Estimated by a model fitted to DFT

[surrogate HSE06] α-Al2O3, iron in place of one aluminum atom paired with nitrogen substituting for oxygen (remark: shallow levels aren't counted): charge transition level (-2/-3) below the conduction band minimum = 0.03 eV
[ML-predicted HSE06] LiTaO3, interstitial Fe in the +1 charge state, rhombohedral: rate-limiting migration barrier = 1.19 eV
[surrogate HSE06] zinc-blende CdTe (space group F-43m), vacancy of Te next to interstitial Ni: pair binding energy for a Fermi level at the valence band's top = -0.58 eV
[ML-r2SCAN] Sc2O3, +2 state of Mn on interstitial sites, bixbyite: rate-limiting migration barrier = 0.96 eV